# A fitted model's guesses (not first-principles results)

Compound; Theory; Remark; Dens. [g/cm3]
amorphous Hf61Zn39 oxide; ML-r²SCAN+rVV10; a learned potential made the glass; 8.4
Sn15Ge18Te9S58 glass; ML-r²SCAN+rVV10; a learned potential made the glass; 3.6
42.2In2O3·43ZnO·5.9Ga2O3·8.9SnO2 glass; ML-r²SCAN+rVV10; a learned potential made the glass; 6.5
83Bi2O3·17Sc2O3 glass; ML-r²SCAN+rVV10; a learned potential made the glass; 7.8
Ge20As27Te44Se9 glass; ML-r²SCAN+rVV10; a learned potential made the glass; 5.1
Si0.67Ca0.33O0.979N0.461 glass; ML-r²SCAN+rVV10; a learned potential made the glass; 2.8
62.1BaO·26.9B2O3·11Nb2O5 glass; ML-r²SCAN+rVV10; a learned potential made the glass; 4.5
amorphous W oxynitride with 39% N; ML-r²SCAN+rVV10; a learned potential made the glass; 7.7
Ge46Si27Te27 glass; ML-r²SCAN+rVV10; a learned potential made the glass; 4.7
amorphous Ge12Sn5Se73Te10; ML-r²SCAN+rVV10; a learned potential made the glass; 4.5
WO1.407N1.062 glass; ML-r²SCAN+rVV10; a learned potential made the glass; 7.9
Li45Si38Se17 glass; ML-r²SCAN+rVV10; a learned potential made the glass; 3.1
glassy Zr64La18B18; ML-r2SCAN; a learned potential made the glass; 6.2
Ga13Ge30As17Se40 glass; ML-r²SCAN+rVV10; a learned potential made the glass; 4.8
amorphous Zn52Ga27In21 oxide; ML-r²SCAN+rVV10; a learned potential made the glass; 5.8
glassy Co63Ta19B18; ML-r2SCAN; a learned potential made the glass; 11.0
Sn57As43 glass; ML-r²SCAN+rVV10; a learned potential made the glass; 6.1
amorphous Nb65Ir27Au8; ML-r2SCAN; a learned potential made the glass; 12.2
27.4Nb2O5·49.7TiO2·22.9BaO glass; ML-r²SCAN+rVV10; a learned potential made the glass; 4.5
81GeO2·19TeO2 glass; ML-r²SCAN+rVV10; a learned potential made the glass; 4.2
glassy Zn82Al11Ti7; ML-r2SCAN; a learned potential made the glass; 6.4
50.9ZnO·13.9In2O3·27.9MgO·7.3Ga2O3 glass; ML-r²SCAN+rVV10; a learned potential made the glass; 5.4
amorphous Si94Sc6 oxynitride with 6% N; ML-r²SCAN+rVV10; a learned potential made the glass; 2.3
B0.72Zr0.18Nb0.1O1.293N0.265 glass; ML-r²SCAN+rVV10; a learned potential made the glass; 3.1